Learned estimates of DFT results for possibly hypothetical materials (not calculations).

Task: estimate the ML-r2SCAN+rVV10 result for a film of cubic ZrO2(111) on tetragonal Ba2ZrO4(001) (remark: this method failed a lab check).
Answer: work of separation 0.82 J/m²

Q: What does ML-r2SCAN+rVV10 give for C-H glass (7 at.% H, balance C, 2.425 g/cm3) (remark: a learned potential made the glass)?
A: The formation energy is 0.54 eV/atom.